These calculated values have been blurred a little, so none is exact

approximate HSE06 gives C on O's site next to Hf on Si's site in low quartz (SiO2) (remark: C_O–Hf_Si(+1) may not be converged; the host may rearrange around C_O–Hf_Si(+1)) a ε(+1/0) referenced to the valence band edge of 2.98 eV.